Formula; Symmetry; Method; Bulk modulus [GPa]
Al2Cd2Te3; I4_1/amd; ML-r²SCAN+rVV10; 37.2